Approximate values from a learned model for real and hypothetical materials.

SrMgP3O2N5 (space group P21/c), point defect Li_Sr, growth conditions most conducive to defect formation; ML-r2SCAN with HSE06 band edges (remark: further charges may be stable); formation energy with Fermi level in mid gap: 0.71 eV